# Approximate values from a learned model for known or invented materials

ML-r2SCAN meta-GGA run on a-SiO2/a-HfO2 interface with Ge–Nb oxide interlayer (cation ratio 50:50, total cation dose 3.6×10¹⁴ cm⁻²) (remark: a learned potential made the glass; this method failed a lab check; the HfO2 is largely crystalline) finished: change in threshold voltage = -0.155 V
ML-r2SCAN meta-GGA run on tetragonal Ti3Zn3Ni8B2 (P42nm) finished: modulus of rigidity = 71 GPa
ML-r2SCAN+rVV10 run on cubic Au2TaGa (Fm-3m) finished: modulus of rigidity = 18.4 GPa
ML-r2SCAN with HSE06 band edges run on orthorhombic SiB3 (Imma), Al-on-Si substitution, in the growth environment that most promotes this defect (remark: further charges may be stable) finished: E_form (EF at midgap) = 1.18 eV